Li(BaF2)3(NF6) [P21, monoclinic]; ML-hybrid DFT (HSE06); estimated E_g 3.17 eV
CsPa3O6 [C2/c, monoclinic]; ML-hybrid DFT (HSE06); estimated E_g 0.16 eV
Rb2Li2IrPtO6 [Cmcm, orthorhombic]; ML-hybrid DFT (HSE06); estimated E_g 1.63 eV
LaAuSn2 [P4/nmm, tetragonal]; ML-HSE06 with spin-orbit coupling; estimated E_g 0.00 eV
CaCoAs2O7 [P21/c, monoclinic]; ML-hybrid DFT (HSE06); estimated E_g 4.15 eV
VSbO5 [Cmcm]; ML-hybrid DFT (HSE06); estimated E_g 3.47 eV
LiTl3Pu2Te6 [C2/m, monoclinic]; ML-hybrid DFT (HSE06); estimated E_g 0.06 eV
SnO2(N2O4) [Pca21]; ML-hybrid DFT (HSE06); estimated E_g 3.90 eV
Zn5CN2 [P3, trigonal]; ML-hybrid DFT (HSE06); estimated E_g 0.00 eV
Ca3Co2SO9 [C2/m]; ML-hybrid DFT (HSE06); estimated E_g 1.93 eV
SnPt2O6 [P-3m1, trigonal]; ML-hybrid DFT (HSE06); estimated E_g 3.03 eV
AgTlRuO6 [P4/mmm]; ML-hybrid DFT (HSE06); estimated E_g 0.00 eV
SrPd(PO4)2 [P-3, trigonal]; ML-hybrid DFT (HSE06); estimated E_g 3.33 eV
Li3In2N3 [P63mc, hexagonal]; ML-hybrid DFT (HSE06); estimated E_g 1.47 eV
Zr2Ta2Be2Ni2O13 [P21, monoclinic]; ML-hybrid DFT (HSE06); estimated E_g 4.56 eV
C2H2BrN3Zn [P21/c, monoclinic]; ML-hybrid DFT (HSE06); estimated E_g 5.92 eV
Na2GdIO6 [P21/c, monoclinic]; ML-hybrid DFT (HSE06); estimated E_g 4.58 eV
SnSi23Se48 [C2, monoclinic]; ML-G0W0 with spin-orbit coupling; estimated E_g 2.92 eV
Tl2Sn8Sb2Te4S5 [P2/m, monoclinic]; ML-hybrid DFT (HSE06); estimated E_g 0.15 eV
TlNaTiO2(O2) [C2/c, monoclinic]; ML-hybrid DFT (HSE06); estimated E_g 3.32 eV
Zn9Nd2N8 [P213, cubic]; ML-DD-r2SCANH with spin-orbit coupling (remark: 4f levels left out); estimated E_g 1.53 eV
Ag9Pt4O21 [P1]; ML-hybrid DFT (HSE06); estimated E_g 0.27 eV
BaScNb2O3N3 [P1, triclinic]; ML-hybrid DFT (HSE06); estimated E_g 2.75 eV
CaMnI4 [C2/m, monoclinic]; ML-hybrid DFT (HSE06); estimated E_g 3.68 eV
KNaZrSe3 [C2/c, monoclinic]; ML-hybrid DFT (HSE06); estimated E_g 2.28 eV
K5AgP2 [P63/mmc, hexagonal]; ML-GW (G₀W₀@r2SCAN); estimated E_g 1.52 eV
Ag3RuCl6 [Cm, monoclinic]; ML-hybrid DFT (HSE06); estimated E_g 1.52 eV
Ti6BSe13Cl [R3, rhombohedral]; ML-HSE06+D3; estimated E_g 0.72 eV
Fe3PdSe3S [Fm-3m, cubic]; ML-hybrid DFT (HSE06); estimated E_g 0.19 eV
BaTa2Nb5O9 [P4/mmm, tetragonal]; ML-hybrid DFT (HSE06); estimated E_g 0.00 eV
Ti12H24Ca2Y6CuO24 [P-1]; ML-hybrid DFT (HSE06); estimated E_g 2.55 eV
C15H17NO [P21, monoclinic]; ML-hybrid DFT (HSE06); estimated E_g 4.47 eV